# A fitted model's guesses for materials that may not exist (not calculations)

ML-DFT (r2SCAN) run on Ni2IrSe4 (P-1) finished: plasma frequency = 2.54 eV
ML-r2SCAN+rVV10 run on C10H10F6N2Sn (Ibam) finished: predicted energy gap = 3.57 eV